Estimates, from a fitted model

Columns: ML-estimated Debye temperature [K]; ML-estimated hardness [GPa]; ML-estimated fusion temperature [kelvins]; ML-estimated formation enthalpy [eV/atom]; ML-estimated Young's modulus [GPa]
KCo2Sb2: 210 3.13 1166 -0.24 56
AlNi2Mo: 330 4.95 1682 -0.29 177
Na3Mn3Al2P5: 320 3.51 1274 -0.68 65
Sm2Hf2O7: 460 12.6 2625 -3.84 235
Ba2Mn3As2S2: 250 2.67 1687 -1.26 72
IrSi2: 310 9.4 1769 -0.50 131
NdAsPd: 260 3.64 1710 -1.27 112
LaPt3.6P0.4Ge12: 220 5.9 1162 -0.40 68
Cd2Ge: 230 2.08 711 0.01 66
Li2Pt3C: 220 4.62 1341 -0.33 123
BH14C7SeBr: 240 1.50 362 -0.15 11.6
LaFe0.85Ca0.15AsO0.85: 280 4.56 1736 -1.98 103
CuSnO2: 300 3.75 1263 -1.27 78
BiFe: 200 2.18 1089 0.14 87
SbPtW: 240 5.9 1702 -0.15 155
Tm2Al3Cr4C3 [C2/c]: 480 7.6 1896 -0.39 224
CaSn3Au: 180 1.91 891 -0.43 44.9
DyNi3O: 330 6.2 1669 -1.13 168
MgZnSi2P4: 460 10.0 1642 -0.48 115
Pb1.34Bi0.66Pd: 150 2.21 756 -0.26 58
LaGe3Au: 260 2.88 1247 -0.56 96
P0.93Zr0.07B2: 870 19.9 2041 -0.33 292
TaGaFeGe: 330 6.2 1409 -0.26 191
CsGdZn0.5Hg0.5Te3: 140 1.27 1249 -1.19 31.0
CaWAs: 250 5.1 1846 -0.58 111
SmGaSi: 410 4.67 1640 -0.72 145
TbRe2SiGe: 330 8.9 2068 -0.55 227
Zr0.2912Sc0.8288Sb0.9Ir0.98: 260 6.9 1956 -1.00 161
Cr1.21Te1.2S0.8: 230 2.70 1268 -0.57 71
Bi12LaRu4: 170 2.30 1046 -0.14 83
CoRhSiV: 380 8.5 1720 -0.54 205
NbPdAu: 290 3.21 1704 -0.29 197